Rough figures, taken from calculations and perturbed at random

With approximate DFT-r2SCAN, we obtain for interstitial zirconium (Zrᵢ) diffusion in polar orthorhombic hafnia in Pca2₁, no. 29 (q=+2, unpaired electrons: 2) (remark: The search reached its limit of time before it had tried every likely hop, so a lower path is likelier than usual; r2SCAN's barrier changed by +0.51 eV from the smaller supercell to the larger, so it may not be converged in the cell's size; If the spin changes on the way, to 0 unpaired electrons, the barrier in r2SCAN could be as low as 2.00 eV; If the spin changes on the way, to 0 unpaired electrons, the barrier in HSE06 could be as low as 2.05 eV) a migration barrier within the (0 1 0) plane of 2.89 eV.
Calculations on S on C's site next to a vacancy of C in 4H-SiC in P63mc with approximate DFT-HSE06 yield a transition level ε(+2/+1) measured from the VBM of 1.27 eV.